Machine-learning estimates, not calculations

When I4/m Zr5Te4(110) on Pnnm Pd2B(101) is calculated with ML-estimated r2SCAN+rVV10, the work of separation per unit area is 1.86 J/m^2.